compound  symmetry  method  effective mass of electrons [m0]
monoclinic SrBiCuSe3  No. 11  ML-r²SCAN+rVV10  0.35
monoclinic Tl2NpBr2Cl4  No. 12  ML-r²SCAN+rVV10  12.6